| Formula | Space group | Functional | Result |
|---|---|---|---|
| orthorhombic CaLa<sub>3</sub>Pt<sub>2</sub> | Pmc2<sub>1</sub> | ML-r2SCAN | Young's modulus 42.3 GPa |
| monoclinic CsCu<sub>2</sub>IF<sub>2</sub> | P2<sub>1</sub>/m | ML-r2SCAN+rVV10 | maximum longitudinal phonon frequency at the Gamma point 422 1/cm |
| rhombohedral Mg<sub>7</sub>Ga<sub>12</sub>Ge | R-3 | ML-r2SCAN | cohesive energy per atom 2.55 eV/atom |
| rhombohedral Li<sub>2</sub>Ca(CO<sub>3</sub>)<sub>2</sub> | R-3 | ML-r2SCAN + SOC | r2SCAN+SOC band gap 5.67 eV |